Neural-network predictions for possibly hypothetical materials (not first-principles results)

Ga2Hf2Mn4Zr3 in I4/mmm was studied in ML-r2SCAN, where its bulk modulus B equals 95 GPa.
Within ML-r2SCAN, Rb10Sn20Bi6P9 in P-31m is found to have a predicted band gap of 0.06 eV.